{"compound": "Al4Ir6PdY", "space_group": "No. 187", "method": "ML-r2SCAN meta-GGA", "cohesive energy [eV atom⁻¹]": 6.23}